| compound | space group | method | estimated least direct gap with spin-orbit coupling [eV] |
|---|---|---|---|
| NaBiO₂ | Ibam | ML-GW (G₀W₀@r2SCAN) | 3.3 |